Machine-learning estimates for possibly hypothetical materials:

Calculations on Ti$_{4}$ZnC$_{3}$ (P6$_{3}$/mmc) with ML-r²SCAN yield a mean sound speed of 5.4 km/s.